Estimates, from a fitted model

# ML-estimated high-frequency dielectric constant; ML-estimated volume per atom [Å³/atom]; ML-estimated thermal expansion coefficient [10⁻⁶ K⁻¹]
Tl3BiBr6 | 5.4 33.8 31.4